Compound & Symmetry & Case & Theory & Formation energy [eV] \\
\hline
Ti3C2N & P-3m1, #164 & neutral V(C) center, C-rich & ML-r2SCAN & 0.89 \\